Task: estimate the ML-r2SCAN with HSE06 band edges result for CaPb3/β-Ga2O3(-201) (remark: this method failed a lab check).
Answer: Schottky barrier height for electrons 0.05 eV

Task: estimate the ML-r2SCAN result for CuAsSe2 [Pna2_1, No. 33].
Answer: effective mass of electrons 0.57 m_0

Q: What does ML-DD-r2SCANH with spin-orbit coupling give for CsLiAc2O4 [Cmcm, No. 63]?
A: The predicted band gap E_g is 5.39 eV.

Task: estimate the ML-r2SCAN+rVV10 result for bilayer ThS3 (remark: this method failed a lab check).
Answer: work of adhesion 0.279 J/m2

Q: What does ML-r2SCAN+rVV10 give for a (011)-oriented CsVO2Cl2 surface [Pnma, No. 62]?
A: The surface energy per unit area is 0.20 J/m2.

Task: estimate the ML-r2SCAN result for YGeO3 [Cc, No. 9].
Answer: bulk modulus 97 GPa

Task: estimate the ML-r2SCAN+rVV10 with HSE06 band edges result for the fcc Ag(110)/half-Heusler LiZnN(110) interface (remark: this method failed a lab check).
Answer: Schottky barrier height for electrons 0.77 eV

Q: What does ML-r2SCAN give for Al2O3 covered by LaMg (remark: a learned potential made the glass)?
A: The work per unit area to separate the interface without relaxation is 2.63 J/m2.

Q: What does ML-r2SCAN+rVV10 give for ThSnBr6 [P-31c, No. 163]?
A: The effective hole mass is 1.13 m_0.

Task: estimate the ML-r2SCAN+rVV10 result for glassy 65La2O3–35Y2O3 (mol%) (remark: a learned potential made the glass).
Answer: Young's modulus (Y) 84 GPa

Task: estimate the ML-r2SCAN+rVV10 result for single-layer MoSi2N4 in contact with Ni(111).
Answer: energy per unit area to separate the interface into unrelaxed slabs 0.52 J/m2

Task: estimate the ML-r2SCAN+rVV10 with HSE06 band edges result for the hexagonal Cr2AlC(0001)/orthorhombic ScAlN2(010) [wurtzite (10-10)] interface (remark: this method failed a lab check).
Answer: Schottky barrier height for electrons 1.86 eV

Task: estimate the ML-r2SCAN result for paired Mn-on-Zr and Zr-on-Mn antisites in Pb2ZrMnO6 [I4mm, No. 107] (charge: 0).
Answer: close anti-site pair energy 0.45 eV

Q: What does ML-r2SCAN give for K4MgSr3As4O12 [R3, No. 146]?
A: The electronic part of the relative permittivity at the r²SCAN level is 3.05.

Task: estimate the ML-HSE06 result for Na5BeAs3I4F26 [Pc, No. 7].
Answer: predicted band gap E_g 3.55 eV

Q: What does ML-r2SCAN with HSE06 band edges give for Ta vacancy in KNaCaTaAs3 [P-1] (in the growth that favours it most) (remark: further charges may be stable)?
A: The energy of defect formation with the Fermi level at the gap centre is 1.88 eV.

Q: What does ML-r2SCAN give for melt-quenched amorphous Mo50B38Fe7W5 (remark: a learned potential made the glass; the modulus is about 15% above a fully relaxed glass's)?
A: The Young's modulus (Y) is 257 GPa.

Task: estimate the ML-HSE06 with spin–orbit coupling result for In0.4375Ga0.5625As/In0.125Al0.875As0.5625Sb0.4375 on a (110) AlAs substrate (remark: this method failed a lab check).
Answer: conduction band offset E_c(In0.125Al0.875As0.5625Sb0.4375) − E_c(In0.4375Ga0.5625As) 0.22 eV

Task: estimate the ML-r2SCAN result for Ta21Al8Ru3 [Fm-3m, No. 225].
Answer: ω_p 2.09 eV

Task: estimate the ML-HSE06 with spin–orbit coupling result for In0.25Al0.75Sb/In0.8125Ga0.1875As0.5Sb0.5 on AlSb(110) (remark: this method failed a lab check).
Answer: conduction band offset E_c(In0.8125Ga0.1875As0.5Sb0.5) − E_c(In0.25Al0.75Sb) -1.12 eV

Q: What does ML-r2SCAN+rVV10 give for Bi(0001) bonded to Pd2Si(11−21) (remark: this method failed a lab check)?
A: The interfacial work of separation is 1.12 J/m2.

Task: estimate the ML-HSE06 result for CsMnP [P4/nmm].
Answer: predicted band gap E_g 1.56 eV

Q: What does ML-r2SCAN+rVV10 give for Rb2OsCl6 [I4/mmm, No. 139]?
A: The effective hole mass is 3.7 m_0.

Q: What does ML-r2SCAN+D3 give for glassy As10Si12Se78 (remark: a learned potential made the glass)?
A: The predicted bandgap without tail states is 1.79 eV.

Q: What does ML-r2SCAN with HSE06 band edges give for a Mg-on-Ga substitution (Mg_{Ga}) in Ga3AlO6 [R-3, No. 148] (remark: further charges may be stable)?
A: The (0/-) thermodynamic transition level above the valence band edge is 1.26 eV.

Task: estimate the ML-r2SCAN+rVV10 with HSE06 band edges result for C2/c Lu2SiO5(10-1) on R-3m BaNiF6(11-20).
Answer: valence band offset E_v(Lu2SiO5) − E_v(BaNiF6) 2.51 eV

Task: estimate the ML-r2SCAN result for melt-quenched amorphous Cu52Al29Zr19 (remark: a learned potential made the glass).
Answer: gravimetric density 6.52 g cm⁻³

Q: What does ML-HSE06 give for antisite P on the Cd sublattice (P_{Cd}) in chalcopyrite cadmium silicon phosphide (remark: further charges may be stable)?
A: The (0/-) thermodynamic transition level above the valence band edge is 1.35 eV.

Task: estimate the ML-r2SCAN+rVV10 result for single-layer PdS2 in contact with Nb2CS2.
Answer: energy per unit area to separate the interface into unrelaxed slabs 0.30 J/m2

Task: estimate the ML-r2SCAN, quasi-harmonic to first order result for Y2PaRu2 [Immm, No. 71].
Answer: mean linear thermal expansion coefficient at 300 K from r2SCAN 8.5 ×10⁻⁶ K⁻¹

Task: estimate the ML-r2SCAN result for Ag alloyed with Hg (T = 400 K).
Answer: Gibbs free energy of grain boundary segregation -0.15 eV

Q: What does ML-r2SCAN with HSE06's shift give for amorphous Zn41Ge37W16B6 oxide (remark: a learned potential made the glass; this method failed a lab check)?
A: The predicted E_Tauc is 4.22 eV.